Estimates, from a fitted model

Columns: ML-estimated enthalpy of formation [eV/atom]; ML-estimated volume per atom V₀ [Å³]
TiV2O7 = -2.61 15.24
Zn2C3 = 0.31 12.15
Er2Al = -0.38 25.2
GdH1.5F0.4 = -1.31 13.09
La(NaO)3 = -2.36 15.29
Mn5.95Co0.05N5.4 = -0.42 9.37
IrP0.9583B0.0097 = -0.58 14.19
Pb4Sn2Ta2O13 = -2.06 13.87
KHCl2 = -1.53 23.6
V2S5 = -0.83 18.28
Rb5Al3F14 = -3.58 16.36
AgBiBr4 = -0.67 30.7
La2EuSiI4 = -1.55 37.4
CsPt5 = -0.05 19.44
EuOF (No. 129) = -3.81 13.81
Mn4In11 = -0.04 21.0
CrCl = -0.89 19.60
EuGa2O4 = -2.62 14.18
Cu3HfSe3 = -0.71 19.22
Sr3InSe4Cl (No. 140) = -1.92 27.8
Cs2Hf0.99Re0.01Cl6 = -2.32 31.1
K5Al3F14 = -3.60 14.74
Ge3Pt = -0.24 17.77
Cs2BeF4 = -3.32 19.83